the LaInO3/SrZrO3 interface, strained to Ba0.5Pb0.5TiO3 (001) was studied in an ML model of a dielectric-dependent hybrid with spin–orbit coupling (remark: this method failed a lab check), where its ΔE_c (SrZrO3 relative to LaInO3) equals 0.21 eV. Within ML-r2SCAN meta-GGA, Ba2MgSi2O7 in C2/c is found to have a m_h of 5.2 m0. CuPtAs in Pnma was studied in ML-r2SCAN meta-GGA, where its α_V/3 at 300 K equals 14.4 10⁻⁶/K. tetragonal VMo5Ge2 in No. 115 was studied in ML-r2SCAN meta-GGA, where its estimated energy band gap equals 0.00 eV. Within ML-r2SCAN with HSE06 band edges, Sc5Si3 on Si(110), with segregated Pt (remark: this method failed a lab check) is found to have an n-type Schottky barrier of 0.37 eV. Within ML-HSE06 hybrid DFT, orthorhombic BaY2Se4 in No. 63 is found to have a high-frequency relative permittivity of 5.96. Within ML-r2SCAN meta-GGA, PaRh5H2 in Cmmm is found to have a bulk elastic modulus of 228 GPa. monoclinic Li2B2SeS3(20-1) in No. 5 (from the bulk band edges) was studied in ML-HSE06 hybrid DFT, where its ionization potential equals 6.13 eV. B2 PrMg(100)/tetragonal Hf5Te4(110) was studied in ML-r2SCAN+rVV10 (remark: this method failed a lab check), where its separation work equals 1.46 J/m^2. Within ML-r2SCAN meta-GGA, rhombohedral FeCu4Si4Ag3As4 in No. 166 is found to have a plasma energy of 3.23 eV. Ag6CrF12 in P-1 was studied in ML-r2SCAN meta-GGA, where its elastic shear modulus equals 10.8 GPa. rutile IrO2(100)/hexagonal NbAu2(11-20), fit 3 was studied in ML-r2SCAN+rVV10 (remark: this method failed a lab check), where its separation work equals 3.58 J/m^2. Within ML-r2SCAN meta-GGA, amorphous Si39Co41P20 (remark: a learned potential made the glass; the modulus is about 15% above a fully relaxed glass's) is found to have an E of 167 GPa. Within ML-r2SCAN+rVV10, Sn12W12Te8Se68 glass (at.%) (remark: a learned potential made the glass) is found to have a mass per unit volume of 5.25 g cm⁻³. tetragonal Sr2GeRuO6 in No. 81 was studied in ML-HSE06 hybrid DFT, where its high-frequency relative permittivity equals 4.95. Within ML-r2SCAN meta-GGA, rhombohedral PdHf8Ge4Te8(10-17) in No. 166 is found to have a H adsorption energy (r2SCAN) of -0.27 eV. Within ML-r2SCAN meta-GGA, Al2SbP in I-42d is found to have a directionally averaged lattice thermal conductivity κ_l at 300 K for a monoisotopic composition (Peierls–Boltzmann equation, r2SCAN) of 34 W/(m·K). Within ML-r2SCAN+rVV10, amorphous Fe75Mg25 oxide (remark: a learned potential made the glass) is found to have an E of 108 GPa. cubic TiC(100)/rhombohedral Ni3Se2(10-11) was studied in ML-r2SCAN+rVV10 (remark: this method failed a lab check), where its separation work equals 1.24 J/m^2. Oxygen diffusing interstitially in hexagonal TiO in No. 187 (path: the easiest) was studied in ML-r2SCAN on a learned potential's paths, where its diffusion energy barrier equals 2.34 eV. Within ML-r2SCAN meta-GGA, monoclinic Dy2Ir2Sn in No. 4 is found to have a bulk elastic modulus of 121 GPa. cubic Ag3NbTe4 in No. 215 was studied in ML-r2SCAN and r2SCAN+rVV10, where its high-frequency relative permittivity equals 7.30. A chlorine dopant on a selenium site (Cl_Se) in tetragonal MgCdZn2Se4 in No. 121 (in the growth limit that most favours this defect) was studied in ML-r2SCAN+rVV10 with HSE06 band edges (remark: further charges may be stable), where its formation energy with the Fermi level at midgap equals 0.29 eV. Within ML-r2SCAN+rVV10, triclinic C8H16Cl2CuHg2B8 in No. 2 is found to have a m_h of 10.8 m0.